{"compound": "Rh2Al4O9", "space_group": "No. 165", "method": "ML-r2SCANh, of the electrons alone, at long wavelengths", "birefringence": 0.04}
{"compound": "CsSb(AsO4)2", "space_group": "No. 147", "method": "ML-r2SCAN+SOC", "r2SCAN gap with the coupling [eV]": 3.3}